Output of a DFT surrogate (not first-principles results).

We ran ML-r²SCAN+rVV10 on orthorhombic HfIrGa (space group Fmmm, #69) and found that its energy of formation is -0.85 eV/atom.
When the (010) surface of CuSeO4 (space group P-1) (from the bulk band edges) is calculated with ML-r²SCAN, the ionization energy is 7.86 eV.
We ran ML-HSE06 on the (100) surface plane of cubic Cd₃BeS₄ (space group P-43m, #215) (from the bulk band edges) and found that its ionization energy is 6.11 eV.
We ran ML-r²SCAN+rVV10 on tetragonal Sr₄CaS₅ (space group I4/mmm, #139) and found that its shear modulus is 37.0 GPa.
We ran ML-r²SCAN+rVV10 on amorphous Ge46Ni39La15 oxide (remark: a learned potential made the glass) and found that its Young's modulus is 81 GPa.
When tetragonal BZrBi₂ (space group I4₁/amd, #141) is calculated with ML-r²SCAN, the energy of formation is -0.24 eV/atom.
When tetragonal BeMnGa₄Se₈ (space group P-4, #81) is calculated with ML-r²SCAN, the electronic permittivity by r2SCAN is 6.69.
When Sr3Mg4Au4 (space group Immm) is calculated with ML-r²SCAN, the shear modulus is 18.9 GPa.
We ran ML-r²SCAN on a dilute Ru solute in Cu (space group I-43m) and found that its heat of solution from its element is 0.93 eV.
When melt-quenched amorphous titanium lanthanum niobium oxide (La/(Ti+La+Nb) = 0.19, Nb/(Ti+La+Nb) = 0.14) is calculated with ML-r²SCAN+rVV10 (remark: a learned potential made the glass), the Young's modulus is 107 GPa.
When an O interstitial in monoclinic ScPO₂(SeO₃)₂ (space group P2₁/c, #14) (at the defect's most favorable μ limit) is calculated with ML-r²SCAN with HSE06 band edges (remark: further charges may be stable), the formation energy with Fermi level in mid gap is 1.86 eV.
We ran ML-r²SCAN on SmNbBe (space group P4/nmm) and found that its shear modulus is 29.9 GPa.
When the (110) surface plane of tetragonal Ti₃Cr₁₂CdN₁₁ (space group P4/mmm, #123) is calculated with ML-r²SCAN, the surface energy is 1.51 J/m2.
When the (31-1) surface plane of monoclinic YIrAl₁₁ (space group C2/m, #12) is calculated with ML-RPBE, the adsorption energy of Cl by RPBE is -1.47 eV.
We ran ML-r²SCAN on ScPt on O-terminated diamond(111) and found that its interface energy is -6.34 J/m².
We ran ML-r²SCAN on paired B-on-Si and Si-on-B antisites in trigonal ScSiBO₅ (space group P3₁, #144) (charge: 0) and found that its energy to exchange two nearby atoms is 1.10 eV.